A fitted model's guesses for real and hypothetical materials

[ML-r2SCAN+U] AlSeF2 (space group I41/amd, no. 141): theoretical density = 3.59 g/cm³